Estimates from a network trained on simulations:

ML-r²SCAN predicts that orthorhombic BiTi<sub>12</sub>Y<sub>7</sub>O<sub>36</sub> in Pmm2, #25 has a low-frequency dielectric constant of 53. ML-r²SCAN predicts that orthorhombic NaZnGeO<sub>4</sub>H in P2<sub>1</sub>2<sub>1</sub>2<sub>1</sub>, #19 has a low-frequency dielectric constant of 7. ML-r²SCANh predicts that ZnNiW2O8 in P1 has a low-frequency dielectric constant of 15. ML-r²SCAN+U+rVV10 and HSE06 predicts that orthorhombic CrTi<sub>2</sub>Se<sub>2</sub>O<sub>11</sub> in Ima2, #46 has a low-frequency dielectric constant of 19. ML-r²SCAN+rVV10 predicts that Mg2GeS4 in Fd-3m has a low-frequency dielectric constant of 10. ML-r²SCAN and r²SCAN+rVV10 gives orthorhombic Zn<sub>2</sub>Ge<sub>3</sub>S<sub>5</sub> in Fdd2, #43 a low-frequency dielectric constant of 17. ML-r²SCAN predicts that cubic lithium hexafluoroaluminate (Li<sub>3</sub>AlF<sub>6</sub>) in Pm-3n, #223 has a low-frequency dielectric constant of 9. ML-r²SCAN and r²SCAN+rVV10 gives tetragonal In<sub>2</sub>LiPSe<sub>2</sub> in I-4m2, #119 a low-frequency dielectric constant of 10. ML-r²SCAN+U and HSE06 gives tetragonal calcium orthogermanate (Ca<sub>2</sub>GeO<sub>4</sub>) in I4<sub>1</sub>/acd, #142 a low-frequency dielectric constant of 13. ML-r²SCAN and HSE06 predicts that monoclinic SnCd<sub>30</sub>Se<sub>21</sub>S<sub>11</sub> in Cm, #8 has a low-frequency dielectric constant of 10. ML-r²SCAN predicts that orthorhombic AgTeO<sub>3</sub>F in Pnna, #52 has a low-frequency dielectric constant of 10. ML-r²SCAN+U, with HSE06's ε∞ predicts that tetragonal IrMg<sub>4</sub>O<sub>5</sub> in I4/m, #87 has a low-frequency dielectric constant of 13.